Machine-learning estimates for possibly hypothetical materials

[ML-r2SCAN+rVV10] C14H13N5OSn in P-1, V_N× defect, N-rich: E_form = 0.91 eV
[ML-r2SCAN+rVV10] (ClH4)2CuBr4·2H2O in P42/mnm: valence-band hole effective mass = 3.3 m_0